Surrogate-model predictions

1. I-43d Cu15Si4(110) on Pmmn CrSBr(001): ML-predicted r2SCAN+rVV10 (remark: this method failed a lab check: work of separation) work per unit area to separate the interface into two free surfaces 0.44 J/m2